A fitted model's guesses for known or invented materials (not first-principles results).

ML-r²SCAN+rVV10 run on a-Lu2O3–BaO (55 mol% Lu2O3, 45 mol% BaO) (remark: a learned potential made the glass) finished: density = 7.8 g/cc
ML-r²SCAN+rVV10 run on amorphous Si80K20 oxide (remark: a learned potential made the glass) finished: density = 2.2 g/cc
ML-r²SCAN+rVV10 run on amorphous Ti90P10 oxide (remark: a learned potential made the glass) finished: density = 3.7 g/cc
ML-r²SCAN+rVV10 run on a-Hf0.48La0.23Al0.15Zr0.14O0.72N0.72 (remark: a learned potential made the glass) finished: density = 7.5 g/cc
ML-r²SCAN+rVV10 run on amorphous Hf34Al27Mg21B18 oxynitride with 50% N (remark: a learned potential made the glass) finished: density = 5.9 g/cc
ML-r2SCAN run on amorphous Fe53Co26Ta8Nb13 (remark: a learned potential made the glass) finished: density = 9.2 g/cc
ML-r²SCAN+rVV10 run on amorphous Sr35Ga34Hf31 oxynitride with 16% N (remark: a learned potential made the glass) finished: density = 6.2 g/cc
ML-r²SCAN+rVV10 run on a-Al2O3–HfO2–ZrO2–TiO2 (25.8 mol% Al2O3, 45.3 mol% HfO2, 21.4 mol% ZrO2, 7.5 mol% TiO2) (remark: a learned potential made the glass) finished: density = 6.3 g/cc